Estimated by a model fitted to DFT

## Cr5B3(101) (I4/mcm) with an IrGe(001) (Pnma) overlayer
estimated r2SCAN+rVV10 results
W_sep: 4.31 J/m^2

## niobium nitride (100) (Fm-3m) with a palladium(100) (Fm-3m) overlayer
estimated r2SCAN+rVV10 results
W_sep: 3.11 J/m^2

## YCuS2(100) (Pnma) with a cesium chloride (100) (Pm-3m) overlayer
estimated r2SCAN+rVV10 results
W_sep: 0.76 J/m^2

## Fd-3m Si(100) on I-42d MgGeAs2(001)
estimated r2SCAN+rVV10 results
W_sep: 1.64 J/m^2

## nickel(111) (Fm-3m) with a Nb3Au(111) (Pm-3n) overlayer
estimated r2SCAN+rVV10 results
W_sep: 4.08 J/m^2

## SrGeTeO6(0001) (P312) with a Pt2B(0001) (P63/mmc) overlayer
estimated r2SCAN+rVV10 results
remark: this method failed a lab check: work of separation
W_sep: 0.71 J/m^2

## Ba2Nb5O9(001) (P4/mmm) with a titanium digermanide (010) (Fddd) overlayer
estimated r2SCAN+rVV10 results
W_sep: 1.26 J/m^2

## SmRh(100) (Pm-3m) with a PrMg(100) (Pm-3m) overlayer
estimated r2SCAN+rVV10 results
W_sep: 3.13 J/m^2

## I4/mcm Ir3Si(101) on Pm-3m VIr3(111)
estimated r2SCAN+rVV10 results
W_sep: 5.64 J/m^2

## TiPtGe(110) (F-43m) with a strontium hafnate (001) (Pnma) overlayer
estimated r2SCAN+rVV10 results
W_sep: 2.64 J/m^2

## Pm-3m RuAl(100) on Pmmn Cu3Ge(001)
estimated r2SCAN+rVV10 results
W_sep: 4.02 J/m^2

## AlInP2(100) (P-4m2) [zincblende (110)] with a zinc indium selenide (100) (I-4) overlayer
estimated r2SCAN+rVV10 results
W_sep: 0.73 J/m^2

## zinc hexafluorostannate (01-12) (R-3) with a dinickel silicide (001) (Pnma) overlayer
estimated r2SCAN+rVV10 results
remark: this method failed a lab check: work of separation
W_sep: 0.68 J/m^2

## R-3m HgIn(01-12) on Pnma IrSi(011)
estimated r2SCAN+rVV10 results
W_sep: 1.8 J/m^2

## cadmium telluride (100) (F-43m) with a TiW(100) (Fd-3m) [bcc (100)] overlayer
estimated r2SCAN+rVV10 results
remark: this method failed a lab check: work of separation
W_sep: 2.15 J/m^2

## Cu3Al(100) (Pmmn) with a PrMg2(111) (Fd-3m) overlayer
estimated r2SCAN+rVV10 results
W_sep: 2.33 J/m^2